Machine-learning estimates, not calculations

1. α-Al2O3, S-on-O substitution directly beside Ca at a site normally held by Al: ML-estimated HSE06 (remark: shallow levels aren't counted) energy of the +4/+3 transition below the conduction band bottom 7.64 eV
2. diamond-cubic Ge (space group Fd-3m), 1NN complex of the Cu_i defect with a single Bi atom replacing Ge: ML-predicted HSE06 (remark: shallow levels aren't counted) +2/0 level relative to the VBM 0.61 eV